These calculated values have been blurred a little, so none is exact

Q: What does approximate HSE06 give for the Mg–Mg complex (MgIn–MgIn) in zinc blende InP [F-43m]?
A: The binding energy (positive if they attract) (Mg_In(-1) + Mg_In(-1) → Mg_In–Mg_In(-2)) is -0.56 eV.

Task: estimate the approximate HSE06 result for the H–C complex (H_i–C_O) in ordered Hf0.5Zr0.5O2 [Pc] (ordered mixed crystal).
Answer: transition level above valence band (+5/+3) 2.33 eV

Task: estimate the approximate HSE06 result for the F–Te complex (F_i–Te_Si) in Si-I.
Answer: transition level above valence band (+1/0) 1.42 eV

Task: estimate the approximate HSE06 result for the vacancy–Si complex (VAs–SiAs) in cubic BAs [F-43m] (remark: Si_As–v_As(+1) can rearrange into a lower defect; Si_As–v_As(0) can rearrange into a lower defect; at or just beyond a band edge in HSE06).
Answer: transition level above valence band (+1/0) -0.05 eV

Q: What does approximate r²SCAN give for interstitial S (S_i) diffusion in hexagonal La2O3 (doubly negative) (remark: In r2SCAN a form with the displaced host atom further from the guest, or the host further rearranged, lies up to 1.2 eV below the lowest compact form; The lowest form's or the saddle's largest moves, in the smaller cell and then in HSE06, add up to over 0.8 Å, so HSE06's value is less sure)?
A: The migration barrier (within the (0 0 1) plane) is 0.89 eV.

Q: What does approximate r²SCAN give for interstitial As (As_i) diffusion in rock salt MgO (singly negative)?
A: The migration barrier (in all three dimensions) is 1.64 eV.

Q: What does approximate r²SCAN give for B migration by the interstitial mechanism in Cu [Fm-3m] (fcc)?
A: The migration barrier (in all three dimensions) is 0.87 eV.

Q: What does approximate HSE06 give for Be on Ga's site next to a vacancy of Ga in CuAu-I ordered InGaAs2 [P-4m2] (an ordered alloy) (remark: Be_Ga–v_Ga can rearrange into a lower defect; v_Ga can rearrange into a lower defect)?
A: The binding energy (positive if they attract) (Be_Ga(-1) + v_Ga(-1) → Be_Ga–v_Ga(-2)) is -0.21 eV.

Q: What does approximate HSE06 give for the Ge–As complex (GeSi–AsSi) in α-quartz SiO2 [P3221]?
A: The binding energy (positive if they attract) (As_Si(-1) + Ge_Si(0) → As_Si–Ge_Si(-1)) is 0.37 eV.

Task: estimate the approximate HSE06 result for the Ta–Sc complex (TaHf–ScHf) in monoclinic HfO2 [P21/c].
Answer: binding energy (positive if they attract) (Sc_Hf(-1) + Ta_Hf(-1) → Sc_Hf–Ta_Hf(-2)) -0.29 eV

Task: estimate the approximate r²SCAN result for interstitial Hf (Hf_i) diffusion in zinc blende ZnS (doubly positive).
Answer: migration barrier (in all three dimensions) 0.52 eV

Q: What does approximate r²SCAN give for interstitial B (B_i) diffusion in orthorhombic Si2N2O (triply positive)?
A: The migration barrier (along [0 0 1]) is 1.52 eV.

Q: What does approximate r²SCAN give for diffusion of Pt-site Ti via Pt vacancies in fcc Pt (remark: The lowest form has the vacancy as far from the guest as the definition allows, so they may repel, and be kept together only by the definition)?
A: The migration barrier (in all three dimensions) is 1.53 eV.

Q: What does approximate HSE06 give for interstitial F next to interstitial F in zinc-blende SiGe [F-43m] (an ordered alloy) (remark: F_i–F_i(0) can rearrange into a lower defect; F_i can rearrange into a lower defect)?
A: The binding energy (positive if they attract) (between neutral defects) is 1.93 eV.

Task: estimate the approximate HSE06 result for the O–Al complex (O_i–Al_Si) in 4H-SiC.
Answer: binding energy (positive if they attract) (Al_Si(-1) + O_i(-2) → Al_Si–O_i(-3)) -0.51 eV

Task: estimate the approximate HSE06 result for the H–P complex (H_i–P_Te) in sphalerite-type CdTe.
Answer: binding energy (positive if they attract) (between neutral defects) 3.17 eV